Machine-learning estimates for known or invented materials:

[ML-DFT (r2SCAN)] film of MgSc on amorphous HfSiO4 (remark: a learned potential made the glass): unrelaxed work of separation = 2.1 J/m²